Machine-learning estimates, not calculations

According to ML-r2SCAN+rVV10, a tetragonal Nd2O2Te(103)/cubic ZnSe2(110) stack has a work of separation W_sep of 0.87 J/m².